a-(Y2O3)0.77(La2O3)0.14(Ta2O5)0.09 | ML-r²SCAN+rVV10 (remark: a learned potential made the glass) | Young's modulus 106 GPa
RhTaMoO7 (rhodium tantalum molybdenum oxide) in P-1 | ML-HSE06 hybrid DFT | estimated band gap 2.1 eV
SrSnO3/LaScO3 on LaSc0.25In0.75O3(001) | an ML model of a dielectric-dependent hybrid + SOC (remark: this method failed a lab check) | hole barrier from the first layer into the second -0.6 eV
P-3m1 Co2AlSi2(01-11) on Pm-3m SrTiO3(110) | ML-r²SCAN+rVV10 (remark: this method failed a lab check) | work of separation 1.4 J/m²